# Surrogate-model predictions for materials that may not exist (not first-principles results)

film of NaF (100) [Fm$\bar{3}$m] on ZnTe (111)A [F$\bar{4}$3m], coincidence cell 3 by ML-r²SCAN+rVV10 with HSE06 band edges -> valence offset (film less substrate) -5.35 eV
TbHg (100) [Pm$\bar{3}$m] contact to PrBr$_3$ (10$\bar{1}$1) [P6$_3$/m] by ML-r²SCAN+rVV10 with HSE06 band edges (remark: this method failed a lab check; 4f levels left out) -> electron barrier 0.58 eV
LuB$_3$O$_6$ (No. 14) by ML-r²SCAN+rVV10 -> estimated band gap 6.10 eV
SbP$_2$O$_7$ (No. 15) by ML-r²SCAN+U and HSE06 -> static dielectric constant 9.3